formula & symmetry & case & method & remark & result \\
\hline
tetragonal Na2ZnTiS4 & No. 82 & point defect Cl_S & ML-HSE & further charges may be stable & charge-state transition level (0/+) referenced to the VBM 2.16 eV \\
ReIrGeSi2 & Pbcn & - & ML-r²SCAN & - & r2SCAN high-frequency relative permittivity 18.9 \\
(11-20) trigonal Ga8Cu21B16Rh3 surface & No. 156 & - & ML-r²SCAN & - & surface energy σ 1.55 J/m² \\
Cu & Fm-3m & dilute Te solute & ML-r²SCAN & - & heat of solution ΔH_sol from the pure element 1.29 eV \\
orthorhombic Ra3NbSb3O & No. 62 & - & ML-r²SCAN and r²SCAN+rVV10 & - & static dielectric constant κ 13.5 \\
Al0.0625Ga0.9375As/ZnS0.4375Se0.5625 on Zn0.875Cd0.125Se(001) & - & - & ML-HSE06 + SOC & this method failed a lab check & valence band discontinuity ΔEv (positive if higher in Al0.0625Ga0.9375As) 1.01 eV \\
tetragonal Cu16GaB15Se32 & No. 82 & - & ML-r²SCAN & - & average lattice thermal conductivity κL at 300 K without isotope scattering (Boltzmann transport equation, r2SCAN) 4.5 W m-1 K-1 \\
tetragonal GdMg2Mn4Al2Ga6 & No. 139 & - & ML-r²SCAN & - & predicted band gap 0.00 eV \\